Estimated by a model fitted to DFT

compound	theory	remark	result
MnPt(110) [P4/mmm] on top of RbTmO2(10-11) [R-3m]	ML-estimated r²SCAN+rVV10	this method failed a lab check: work of separation	interface separation energy 0.59 J m⁻²
TiN(100) [Fm-3m] on top of Sc2C(0001) [P-3m1]	ML-estimated r²SCAN+rVV10	-	interface separation energy 2.39 J m⁻²
Ir(001) on LiTaO3(11−20) (lithium niobate structure)	ML-estimated r²SCAN+rVV10	this method failed a lab check: a work of adhesion's change between two substrates	work of interfacial separation per unit area 1.75 J m⁻²
Ti3Al(0001) [P6_3/mmc] on top of LaOF(001) [P4/nmm]	ML-estimated r²SCAN+rVV10	this method failed a lab check: work of separation	interface separation energy 1.46 J m⁻²
Nb(100) [Im-3m] on top of RuAl2(111) [Fddd]	ML-estimated r²SCAN+rVV10	this method failed a lab check: work of separation	interface separation energy 3.77 J m⁻²
Cu(110) [Fm-3m] on top of PbF2(111) [Fm-3m]	ML-estimated r²SCAN+rVV10	this method failed a lab check: work of separation	interface separation energy 0.86 J m⁻²
CuPd(110) on LaAlO3(10−10) (rhombohedral perovskite structure)	ML-estimated r²SCAN+rVV10	this method failed a lab check: a work of adhesion's change between two substrates	work of interfacial separation per unit area 1.15 J m⁻²
Ag2F(01-11) [P-3m1] on top of LaRh(010) [Cmcm]	ML-estimated r²SCAN+rVV10	-	interface separation energy 2.28 J m⁻²
LaB6(111) [Pm-3m] on top of Ba3Nb2O8(0001) [R-3m]	ML-estimated r²SCAN+rVV10	this method failed a lab check: work of separation	interface separation energy 0.9 J m⁻²
FePt(101) [P4/mmm] on top of Be(0001) [P6_3/mmc]	ML-estimated r²SCAN+rVV10	-	interface separation energy 4.09 J m⁻²
TiH2(112) [I4/mmm] on top of La2Zr2O7(110) [Fd-3m]	ML-estimated r²SCAN+rVV10	this method failed a lab check: work of separation	interface separation energy 1.05 J m⁻²
Pnma FeB(210) on P4/mmm CoPt(001)	ML-estimated r²SCAN+rVV10	-	interface separation energy 4.44 J m⁻²
HfMo2(111) [Fd-3m] on top of AuSn4(010) [Ccce]	ML-estimated r²SCAN+rVV10	-	interface separation energy 3.53 J m⁻²
Nb5Si3(110) [I4/mcm] on top of Co2Si(001) [Pnma]	ML-estimated r²SCAN+rVV10	-	interface separation energy 4.43 J m⁻²
Cr3Si(110) [Pm-3n] on top of CuGaS2(110) [I-42d]	ML-estimated r²SCAN+rVV10	this method failed a lab check: work of separation	interface separation energy 2.96 J m⁻²
Ca(001) on a MoC(10−10) (tungsten carbide type) substrate	ML-estimated r²SCAN+rVV10	this method has passed no lab check, and failed one on pairs that react	work of interfacial separation per unit area 2.77 J m⁻²
LaOF(101) [P4/nmm] on top of InP(111)B [F-43m]	ML-estimated r²SCAN+rVV10	-	interface separation energy 0.73 J m⁻²
Ir(111) on a SrMoO3(110) (cubic perovskite type) substrate	ML-estimated r²SCAN+rVV10	this method has passed no lab check, and failed one on pairs that react	work of interfacial separation per unit area 2.3 J m⁻²
Ni(111) on a TiO2(100) (rutile structure) substrate	ML-estimated r²SCAN+rVV10	this method failed a lab check: a work of adhesion's change between two substrates	work of interfacial separation per unit area 1.05 J m⁻²
Ir(111) [Fm-3m] on top of GaAs(110) [F-43m]	ML-estimated r²SCAN+rVV10	this method failed a lab check: work of separation	interface separation energy 2.48 J m⁻²
MoO3(100) [Pnma] on top of RbLaO2(0001) [R-3m]	ML-estimated r²SCAN+rVV10	-	interface separation energy 0.61 J m⁻²
Fe(100) [Im-3m] on top of TlF3(101) [Pnma]	ML-estimated r²SCAN+rVV10	this method failed a lab check: work of separation	interface separation energy 3.28 J m⁻²
BN(111)A [F-43m] on top of C(111) [Fd-3m]	ML-estimated r²SCAN+rVV10	-	interface separation energy 5.65 J m⁻²
ScB2(0001) [P6/mmm] on top of LaTe(100) [Fm-3m]	ML-estimated r²SCAN+rVV10	-	interface separation energy 2.66 J m⁻²